Estimated by a model fitted to DFT

## m-hafnia, interstitial vanadium atom adjacent to Na incorporated on the Hf sublattice
ML-predicted HSE06 results
remark: shallow levels aren't counted
trap level E_t − E_v (0/-): 3.39 eV